ML-r2SCAN meta-GGA gives Nb6V4B8W in Pmm2 an imaginary dielectric function ε2 (interband only) at 0.5 eV of 72. ML-r2SCAN meta-GGA predicts that Zn3Fe28Ni9 in P312 has an imaginary dielectric function ε2 (interband only) at 0.5 eV of 69. ML-r2SCAN meta-GGA gives MgHf2TiO4 in Imma an imaginary dielectric function ε2 (interband only) at 0.5 eV of 13.7. ML-r2SCAN meta-GGA predicts that SrAuPtGe2 in I-4m2 has an imaginary dielectric function ε2 (interband only) at 0.5 eV of 40.4. ML-r2SCAN meta-GGA gives HfZr5TiIn7Rh6 in Pbam an imaginary dielectric function ε2 (interband only) at 0.5 eV of 50. ML-r²SCAN+rVV10 predicts that MnMgAgBi2 in I-4m2 has an imaginary dielectric function ε2 (interband only) at 0.5 eV of 25.8. ML-r²SCAN+rVV10 predicts that Sn6SbBi2Se3 in C2/m has an imaginary dielectric function ε2 (interband only) at 0.5 eV of 53. ML-r2SCAN meta-GGA predicts that ZrNbAl in P63/mmc has an imaginary dielectric function ε2 (interband only) at 0.5 eV of 47.